Approximate values from a learned model for known or invented materials.

## monoclinic Ge2 P3 Sb1 Zn2 (No. 15), 300 K
ML-r2SCAN+rVV10 results
frequency ω at which the normalized cumulative κ_L reaches 50%: 47.2 cm^-1

## tetragonal Al1 Cu1 O4 Ru1 (No. 91), 300 K
ML-DFT (r2SCAN) results
frequency ω at which the normalized cumulative κ_L reaches 50%: 57.3 cm^-1